Machine-learning estimates, not calculations

film of hexagonal Hf3Al3C5(0001) on anosovite-type Ta3N5(110) by surrogate r2SCAN+rVV10 (remark: this method failed a lab check: work of separation) → ideal work of separation (W_sep) 2.45 J/m²
film of rhombohedral perovskite LaCuO3(11-20) on rhombohedral NaInS2(10-14) by surrogate r2SCAN+rVV10 (remark: this method failed a lab check: work of separation) → ideal work of separation (W_sep) 0.71 J/m²
film of MgCu2-type YPt2(100) on rhombohedral Bi2Te3(0001) by surrogate r2SCAN+rVV10 (remark: this method failed a lab check: work of separation) → ideal work of separation (W_sep) 1.68 J/m²
film of hexagonal close-packed Lu(0001) on trigonal Hf2N2S(01-11) by surrogate r2SCAN+rVV10 (remark: this method failed a lab check: work of separation) → ideal work of separation (W_sep) 2.22 J/m²
film of rhombohedral Al6Ge5(10-11) on orthorhombic FeP2(001) by surrogate r2SCAN+rVV10 → ideal work of separation (W_sep) 2.33 J/m²
Fm-3m Cu(100) on Fm-3m Ir(111) by surrogate r2SCAN+rVV10 → ideal work of separation (W_sep) 4.21 J/m²
film of tetragonal Hf3Ge2(111) on hexagonal MgB2(10-10) by surrogate r2SCAN+rVV10 → ideal work of separation (W_sep) 4.45 J/m²
RuAl(110) on Ga2O3(100) (β-gallia structure) by surrogate r2SCAN+rVV10 (remark: this method failed a lab check: a work of adhesion's change between two substrates) → separation work 1.15 J/m²
film of hexagonal ZrNi3(10-10) on trigonal Ti6O(0001) by surrogate r2SCAN+rVV10 → ideal work of separation (W_sep) 5.11 J/m²
film of monoclinic TaAs2(20-1) on hexagonal Zr(10-11) by surrogate r2SCAN+rVV10 → ideal work of separation (W_sep) 3.68 J/m²
film of Cu3Au-type VIr3(110) on TiO2(112) (I41/amd) by surrogate r2SCAN+rVV10 (remark: this method failed a lab check: work of separation) → ideal work of separation (W_sep) 1.87 J/m²
film of Sr(001) on ZnWO4(010) by surrogate r2SCAN+rVV10 (remark: this method failed a lab check: a work of adhesion's change between two substrates) → separation work 1.36 J/m²